Machine-learning estimates, not calculations

With ML-predicted r2SCAN+rVV10, we obtain for the cubic PbS (110)/orthorhombic Ca2SnO4 (010) interface a work of separation of 1.31 J/m².
Calculations on Pd (111) bonded to CaWO4 (001) with ML-predicted r2SCAN+rVV10 (remark: this method failed a lab check: a work of adhesion's change between two substrates) yield a work of separation of 0.7 J/m².
Calculations on C2/c ZnSiO3(100) on R-3m AgScO2(11-20) with ML-predicted r2SCAN+rVV10 yield a work of separation of 1.55 J/m².
With ML-predicted r2SCAN+rVV10, we obtain for the η′-Cu6Sn5 (001)/CsCl-type TbZn (100) interface a work of separation of 2.76 J/m².
With ML-predicted r2SCAN+rVV10, we obtain for the hcp Os (0001)/fcc Al (100) interface a work of separation of 4.54 J/m².
With ML-predicted r2SCAN+rVV10, we obtain for the C15 YPt2 (111)/antifluorite Li2O (111) interface (remark: this method failed a lab check: work of separation) a work of separation of 1.75 J/m².
Calculations on the cubic Sc3InN (110)/cubic Cu3NbS4 (110) interface with ML-predicted r2SCAN+rVV10 (remark: this method failed a lab check: work of separation) yield a work of separation of 1.93 J/m².
Calculations on Fm-3m Na2S(110) on Pa-3 SrN2O6(110) with ML-predicted r2SCAN+rVV10 yield a work of separation of 0.46 J/m².
With ML-predicted r2SCAN+rVV10, we obtain for Fm-3m PtIn2(110) on Pm-3m YAg(110) a work of separation of 2.37 J/m².
With ML-predicted r2SCAN+rVV10, we obtain for the rock-salt TbAs (100)/monoclinic HfSe3 (001) interface (remark: this method failed a lab check: work of separation) a work of separation of 0.58 J/m².
With ML-predicted r2SCAN+rVV10, we obtain for P4132 Ta3Al2C(100) on Fm-3m KBr(100) (remark: this method failed a lab check: work of separation) a work of separation of 0.62 J/m².
Calculations on the trigonal Ni2In3 (0001)/cubic CdF2 (111) interface with ML-predicted r2SCAN+rVV10 (remark: this method failed a lab check: work of separation) yield a work of separation of 0.79 J/m².
Calculations on the cubic LaRh2 (110)/AlB2-type ThNi2 (10-11) interface with ML-predicted r2SCAN+rVV10 yield a work of separation of 3.4 J/m².
Calculations on the fcc Cu (100)/trigonal Sc2C (10-10) interface with ML-predicted r2SCAN+rVV10 yield a work of separation of 2.54 J/m².
With ML-predicted r2SCAN+rVV10, we obtain for the orthorhombic Ir2Si (010)/orthorhombic Cu3Ge (100) interface a work of separation of 3.28 J/m².
With ML-predicted r2SCAN+rVV10, we obtain for the rhombohedral Ni3S2 (10-11)/orthorhombic Li2PdO2 (001) interface (remark: this method failed a lab check: work of separation) a work of separation of 0.56 J/m².